Rough figures, taken from calculations and perturbed at random

approximate HSE06 predicts that Ca on Hf's site next to interstitial H in monoclinic HfO2 (P21/c) (remark: the host may rearrange around Ca_Hf(0)) has a pairing energy for neutral defects (isolated defects minus complex) of 4.4 eV.
approximate HSE06 predicts that B on C's site next to P on Si's site in 4H-SiC (P63mc) has a (0/+) donor level above the valence band of 0.54 eV.
approximate r2SCAN gives interstitial F (Fᵢ) diffusion in BN (boron nitride) (F4̄3m) (zinc-blende, charge state -1) (remark: r2SCAN's barrier changed by -0.42 eV from the smaller supercell to the larger, so it may not be converged in the cell's size) a ΔEm for 3D migration of 0.78 eV.